ML-HSE06 + SOC gives the In0.1875Ga0.8125As0.625Sb0.375–Al0.1875In0.8125P heterointerface, pseudomorphic on In0.375Al0.625As(001) (remark: this method failed a lab check) a valence band offset ΔEv (positive if lower in In0.8125Al0.1875P) of 0.97 eV.
ML-HSE06 + SOC gives the Zn0.6875Mg0.3125S0.1875Se0.8125–CdSe heterointerface, pseudomorphic on InP(110) (remark: this method failed a lab check) a valence band offset ΔEv (positive if lower in CdSe) of -0.40 eV.
ML-HSE06 + SOC gives In0.0625Al0.125Ga0.8125As/AlP on InP(001) (remark: this method failed a lab check) a valence band offset ΔEv (positive if lower in AlP) of 0.71 eV.
ML-HSE06 + SOC predicts that the Ga0.0625In0.9375As–InSb heterointerface, pseudomorphic on InSb(001) (remark: this method failed a lab check) has a valence band offset ΔEv (positive if lower in InSb) of -0.16 eV.
ML-HSE06 + SOC gives the Cd0.75Zn0.25S–AlSb0.5As0.5 heterointerface, pseudomorphic on GaAs(001) (remark: this method failed a lab check) a valence band offset ΔEv (positive if lower in AlAs0.5Sb0.5) of -1.75 eV.
ML-HSE06 + SOC gives the Ge–MgSe heterointerface, pseudomorphic on InP(110) (remark: this method failed a lab check) a valence band offset ΔEv (positive if lower in MgSe) of 2.41 eV.
ML-HSE06 + SOC gives Zn0.5625Cd0.4375Se/Zn0.4375Cd0.3125Mg0.25S0.1875Se0.8125 on Zn0.375Cd0.625Se(001) (remark: this method failed a lab check) a valence band offset ΔEv (positive if lower in Zn0.4375Cd0.3125Mg0.25S0.1875Se0.8125) of 0.23 eV.
ML-HSE06 + SOC predicts that the In0.0625Ga0.9375As0.1875Sb0.8125–Ga0.5Al0.5Sb heterointerface, pseudomorphic on AlSb(001) (remark: this method failed a lab check) has a valence band offset ΔEv (positive if lower in Al0.5Ga0.5Sb) of 0.24 eV.
ML-HSE06 + SOC gives the In0.75Al0.25As0.3125P0.125Sb0.5625–Hg0.3125Mg0.6875S0.0625Se0.125Te0.8125 heterointerface, pseudomorphic on CdTe(001) (remark: this method failed a lab check) a valence band offset ΔEv (positive if lower in Hg0.3125Mg0.6875S0.0625Se0.125Te0.8125) of 0.75 eV.
ML-HSE06 + SOC predicts that the Mg0.0625Cd0.0625Zn0.875O–Zn0.875Mg0.125O heterointerface, pseudomorphic on GaN(0001) (remark: this method failed a lab check) has a valence band offset ΔEv (positive if lower in Mg0.125Zn0.875O) of 0.08 eV.
ML-HSE06 + SOC predicts that the Al0.8125In0.1875As–Ga0.1875Al0.8125As heterointerface, pseudomorphic on In0.375Al0.625As(001) (remark: this method failed a lab check) has a valence band offset ΔEv (positive if lower in Al0.8125Ga0.1875As) of -0.07 eV.
ML-HSE06 + SOC predicts that the Mg0.5625Zn0.4375Te–In0.25Al0.75As0.5Sb0.5 heterointerface, pseudomorphic on In0.625Al0.375As(001) (remark: this method failed a lab check) has a valence band offset ΔEv (positive if lower in In0.25Al0.75As0.5Sb0.5) of -0.48 eV.
ML-HSE06 + SOC predicts that In0.8125Al0.125Ga0.0625Sb/In0.6875Ga0.3125Sb on InSb(110) (remark: this method failed a lab check) has a valence band offset ΔEv (positive if lower in In0.6875Ga0.3125Sb) of -0.09 eV.
ML-HSE06 + SOC gives the Mg0.125Cd0.875Te–MgTe heterointerface, pseudomorphic on CdTe(110) (remark: this method failed a lab check) a valence band offset ΔEv (positive if lower in MgTe) of 0.59 eV.
ML-HSE06 + SOC gives the GaP–AlAs heterointerface, pseudomorphic on In0.375Al0.625As(001) (remark: this method failed a lab check) a valence band offset ΔEv (positive if lower in AlAs) of 0.37 eV.
ML-HSE06 + SOC gives the AlSb0.1875As0.8125–Al0.4375In0.5625As heterointerface, pseudomorphic on InP(001) (remark: this method failed a lab check) a valence band offset ΔEv (positive if lower in In0.5625Al0.4375As) of 0.03 eV.
ML-HSE06 + SOC gives Si0.5625Ge0.40625Sn0.03125/In0.625Al0.375P on GaAs(110) (remark: this method failed a lab check) a valence band offset ΔEv (positive if lower in In0.625Al0.375P) of 0.76 eV.
ML-HSE06 + SOC gives the MgSe0.125S0.875–Al0.25Ga0.75As0.375P0.625 heterointerface, pseudomorphic on GaAs(001) (remark: this method failed a lab check) a valence band offset ΔEv (positive if lower in Al0.25Ga0.75As0.375P0.625) of -2.08 eV.
ML-HSE06 + SOC predicts that the Ge0.3125Si0.6875–Al0.6875Ga0.3125As0.125P0.875 heterointerface, pseudomorphic on GaAs(001) (remark: this method failed a lab check) has a valence band offset ΔEv (positive if lower in Al0.6875Ga0.3125As0.125P0.875) of 0.72 eV.
ML-HSE06 + SOC gives the CdSe0.125S0.875–Cd0.125Mg0.875Se0.4375Te0.5625 heterointerface, pseudomorphic on InP(110) (remark: this method failed a lab check) a valence band offset ΔEv (positive if lower in Cd0.125Mg0.875Se0.4375Te0.5625) of -0.76 eV.
ML-HSE06 + SOC predicts that the GaP0.875As0.125–Al0.0625Ga0.9375As0.875Sb0.125 heterointerface, pseudomorphic on GaAs(001) (remark: this method failed a lab check) has a valence band offset ΔEv (positive if lower in Al0.0625Ga0.9375As0.875Sb0.125) of -0.42 eV.
ML-HSE06 + SOC gives the Zn0.875Cd0.125O–Ga0.8125Al0.1875N heterointerface, pseudomorphic on ZnO(10−10) (remark: this method failed a lab check) a valence band offset ΔEv (positive if lower in Al0.1875Ga0.8125N) of 0.16 eV.
ML-HSE06 + SOC gives the In0.5Al0.0625Ga0.4375As–GaSb0.125As0.875 heterointerface, pseudomorphic on In0.0125Al0.9875As(110) (remark: this method failed a lab check) a valence band offset ΔEv (positive if lower in GaAs0.875Sb0.125) of -0.03 eV.
ML-HSE06 + SOC gives Hg0.6875Zn0.1875Mg0.125S0.0625Te0.9375/Zn0.3125Cd0.1875Mg0.5Te on CdTe(110) (remark: this method failed a lab check) a valence band offset ΔEv (positive if lower in Zn0.3125Cd0.1875Mg0.5Te) of 0.53 eV.
ML-HSE06 + SOC predicts that the GaP–Zn0.75Hg0.25Se heterointerface, pseudomorphic on GaAs(001) (remark: this method failed a lab check) has a valence band offset ΔEv (positive if lower in Hg0.25Zn0.75Se) of 0.23 eV.
ML-HSE06 + SOC gives In0.625Al0.375As/InAs0.4375P0.5625 on InAs(001) (remark: this method failed a lab check) a valence band offset ΔEv (positive if lower in InAs0.4375P0.5625) of 0.06 eV.
ML-HSE06 + SOC gives the Ga0.75In0.25As–Al0.5In0.5P heterointerface, pseudomorphic on GaAs0.25P0.75(110) (remark: this method failed a lab check) a valence band offset ΔEv (positive if lower in In0.5Al0.5P) of 0.92 eV.
ML-HSE06 + SOC gives the AlSb0.75As0.25–In0.5625Al0.4375As0.4375P0.5625 heterointerface, pseudomorphic on AlP(001) (remark: this method failed a lab check) a valence band offset ΔEv (positive if lower in In0.5625Al0.4375As0.4375P0.5625) of 0.91 eV.
ML-HSE06 + SOC predicts that the InP–Ga0.4375Al0.5625As heterointerface, pseudomorphic on In0.1875Al0.8125As(001) (remark: this method failed a lab check) has a valence band offset ΔEv (positive if lower in Al0.5625Ga0.4375As) of -0.10 eV.
ML-HSE06 + SOC predicts that the In0.125Al0.6875Ga0.1875P–Ga0.9375In0.0625As heterointerface, pseudomorphic on Al0.75Ga0.25As(001) (remark: this method failed a lab check) has a valence band offset ΔEv (positive if lower in In0.0625Ga0.9375As) of -0.76 eV.
ML-HSE06 + SOC gives the In0.1875Ga0.8125As0.125Sb0.875–In0.5Al0.25Ga0.25As0.5625Sb0.4375 heterointerface, pseudomorphic on InP(001) (remark: this method failed a lab check) a valence band offset ΔEv (positive if lower in In0.5Al0.25Ga0.25As0.5625Sb0.4375) of 0.46 eV.
ML-HSE06 + SOC gives the In0.0625Al0.3125Ga0.625P–Ga0.8125In0.1875Sb heterointerface, pseudomorphic on In0.81Al0.19As(001) (remark: this method failed a lab check) a valence band offset ΔEv (positive if lower in In0.1875Ga0.8125Sb) of -0.89 eV.